Properties predicted by machine learning for known or invented materials (not first-principles results):

When the interface of Al0.0625Ga0.9375As0.375P0.625 with AlP0.5625As0.4375, coherently strained to (001)-oriented Al0.4375Ga0.5625As is calculated with ML-HSE06 + SOC (remark: this method failed a lab check), the hole barrier from the first layer into the second is 0.5 eV.

We ran ML-r2SCAN+rVV10 on Mg2Cd4Ge3 (Immm) and found that its shear modulus is 18 GPa.

When CdH2Se2O8 (P21/c) is calculated with ML-DFT (r2SCAN), the mean electron effective mass is 0.5 electron masses.

When cubic PbSe (100) on a perovskite LaRhO3 (100) substrate is calculated with ML-r2SCAN+rVV10 with HSE06 band edges, the valence offset (film less substrate) is 0.8 eV.

We ran ML-hybrid DFT (HSE06) on Ba3Fe2Ge4As4O22 (C2, No. 5) and found that its estimated band gap is 2.5 eV.

We ran ML-r2SCAN, quasi-harmonic to first order on MgC2 (I4/mmm) and found that its mean linear thermal expansion at 300 K by r2SCAN is 15 10⁻⁶/K.

We ran ML-DFT (r2SCAN) on Cs2RaMnNiH15 (P63/mmc, No. 194) and found that its formation energy is -0.3 eV per atom.

We ran ML-DFT (r2SCAN) on the amorphous Al2O3/crystalline W3YN4 interface, interfacial oxygen 7 nm⁻² (remark: a learned potential made the glass) and found that its unrelaxed work of separation is 3.4 J/m².

We ran ML-DFT (r2SCAN) on Ba2TiO4 (I4/mmm) and found that its electronic permittivity by r2SCAN is 4.8.

We ran ML-r2SCAN+rVV10 with HSE06 band edges on Br on Se's site in Ge4Se9 (Pca21) (in the growth that favours it most) (remark: further charges may be stable) and found that its formation energy with Fermi level in mid gap is 1.5 eV.

When the amorphous HfO2/Nb3Be interface is calculated with ML-DFT (r2SCAN) (remark: a learned potential made the glass; this method failed a lab check), the effective work function is 3.7 eV.

When C8H7CoN3OS2 (P-1) is calculated with ML-DFT (r2SCAN), the electronic permittivity by r2SCAN is 3.6.

We ran ML-DFT (r2SCAN) on BaMgSe2O6 (P-1, No. 2) and found that its static dielectric constant is 9.

We ran ML-DFT (r2SCAN) on the (310) surface plane of Ta3Ru8Al5 (Pm-3m, No. 221) and found that its surface energy is 3.1 J/m².

When the (001) surface plane of LuOI (lutetium oxyiodide) (P4/nmm, No. 129) is calculated with ML-r2SCAN+rVV10, the ionization potential is 6.6 eV.

When CsAs3O6(SeO3)2 (P-3m1, No. 164) is calculated with ML-hybrid DFT (HSE06), the electronic permittivity is 3.1.

When the (10-11) surface plane of EuHf(BO3)2 (R-3, No. 148) (from the bulk band edges) is calculated with ML-hybrid DFT (HSE06), the ionization potential is 4.4 eV.

When Mg migration by the vacancy mechanism in LiMg3Sn2As3P2 (I-42d) (charge: 2, path: the easiest) is calculated with ML-HSE06 on a learned potential's paths, the migration barrier is 0.9 eV.

We ran ML-DFT (r2SCAN) on the (10-1) surface plane of Ca4Ni4Ga (C2/m, No. 12) and found that its surface energy is 0.8 J/m².

When Ta6FeSb (Pm-3) is calculated with ML-DFT (r2SCAN), the plasma frequency is 2.7 eV.

We ran ML-DFT (r2SCAN) on La2Ti2BiGe (I4mm, No. 107) and found that its plasma frequency is 1.7 eV.

When perovskite manganese metastannate (Pnma, No. 62) is calculated with ML-r2SCAN+U, the estimated band gap is 1.5 eV.

We ran ML-r2SCAN+rVV10 on amorphous Sn46Ge33Sb21 oxide (remark: a learned potential made the glass) and found that its Young's modulus is 92 GPa.

We ran an ML model of a dielectric-dependent hybrid + SOC on the interface of AgNbO3 with AgSb0.75Ta0.25O3, coherently strained to (001)-oriented PbZr0.75Sn0.25O3 (remark: this method failed a lab check) and found that its hole barrier from the first layer into the second is 0.3 eV.

We ran ML-DFT (r2SCAN) on amorphous Si–Sb–Te (6 at.% Si, 15 at.% Sb and 79 at.% Te) (remark: a learned potential made the glass) and found that its static dielectric constant is 35.

When CdNi8O9 (R-3m) is calculated with ML-r2SCAN+U, the shear modulus is 89 GPa.

We ran ML-DFT (r2SCAN) on HfSc2Nb3 (P4/mmm, No. 123) and found that its bulk modulus is 99 GPa.

When amorphous TaSiAlOx (Ta:Si:Al = 59:38:3) is calculated with ML-DFT (r2SCAN) (remark: a learned potential made the glass), the formation energy is -2.9 eV/atom.

When As3(BO3)Te3 (P-1, No. 2) is calculated with ML-hybrid DFT (HSE06), the estimated band gap is 1.1 eV.

We ran ML-HSE06 + SOC on the interface of InP0.625As0.375 with In0.0625Al0.9375As0.5P0.5, coherently strained to (001)-oriented InP (remark: this method failed a lab check) and found that its hole barrier from the first layer into the second is 0.3 eV.

We ran ML-hybrid DFT (HSE06) on Li3LuI6 (C2, No. 5) and found that its estimated band gap is 4.4 eV.

We ran ML-r2SCAN+rVV10 on amorphous Nb56Al44 oxide (remark: a learned potential made the glass) and found that its formation energy is -3.0 eV/atom.